Al4 C1 Mn2 Ru2 Si2 (space group C2/m, monoclinic) by ML-DFT (r2SCAN) → elastic constant (C44) 105 GPa
Ca2ScMgO (space group P-3m1) by ML-DFT (r2SCAN) → elastic constant (C44) 24 GPa
Ga2 Ru4 Zr3 (space group P6̄2m, hexagonal) by ML-DFT (r2SCAN) → elastic constant (C44) 95 GPa
Al7 Co2 Ge1 Sc10 (space group P4/mmm, tetragonal) by ML-DFT (r2SCAN) → elastic constant (C44) 85 GPa
B5Ge5O14 (space group C2/m) by ML-r2SCAN+U → elastic constant (C44) 22 GPa
PdAuZnAl (space group P21/m) by ML-DFT (r2SCAN) → elastic constant (C44) 56 GPa
Ir19 Sr5 Zn12 (space group P2₁/m, monoclinic) by ML-DFT (r2SCAN) → elastic constant (C44) 60 GPa
Rh1 Se1 Te2 Y4 (space group P2/m, monoclinic) by ML-r2SCAN+rVV10 → elastic constant (C44) 44 GPa
Co11 Fe2 Ir4 Rh6 Sn1 (space group P3̄, trigonal) by ML-DFT (r2SCAN) → elastic constant (C44) 95 GPa
Sr2CoSi3Rh5 (space group C2/m) by ML-DFT (r2SCAN) → elastic constant (C44) 65 GPa
Ga1 In5 Mo1 Ti4 Zn6 (space group P4̄2₁m, tetragonal) by ML-DFT (r2SCAN) → elastic constant (C44) 62 GPa
Sr4Ta3Zn4In8Sn (space group I4mm) by ML-DFT (r2SCAN) → elastic constant (C44) 35 GPa
terbium metaborate (space group C2, monoclinic) by ML-DFT (r2SCAN) → elastic constant (C44) 29 GPa
B7 Sc4 (space group P2₁/c, monoclinic) by ML-DFT (r2SCAN) → elastic constant (C44) 174 GPa
Co1 Cu1 Ge4 Ti2 (space group Amm2, orthorhombic) by ML-DFT (r2SCAN) → elastic constant (C44) 63 GPa
C₂₂H₁₈Li₄N₄O₈ (space group P1̄, triclinic) by ML-r2SCAN+rVV10 → elastic constant (C44) 10 GPa
Al1 N3 Sc2 (space group C2/m, monoclinic) by ML-DFT (r2SCAN) → elastic constant (C44) 171 GPa
Ge1 Mg3 (space group P6₃/mmc, hexagonal) by ML-DFT (r2SCAN) → elastic constant (C44) 16 GPa
Si2Ge4Pd9Se6 (space group R3m) by ML-DFT (r2SCAN) → elastic constant (C44) 29 GPa
SrCa2EuMg2O8 (space group Cmcm) by ML-r2SCAN+U → elastic constant (C44) 60 GPa
Na2N3O10 (space group P21/m) by ML-DFT (r2SCAN) → elastic constant (C44) 8 GPa
Co4 Ge9 La2 Sc6 (space group P4̄3m, cubic) by ML-DFT (r2SCAN) → elastic constant (C44) 57 GPa
Mg4 Si3 Ta3 (space group Amm2, orthorhombic) by ML-DFT (r2SCAN) → elastic constant (C44) 72 GPa
Au1 La4 Pd2 (space group P4̄3m, cubic) by ML-DFT (r2SCAN) → elastic constant (C44) 9 GPa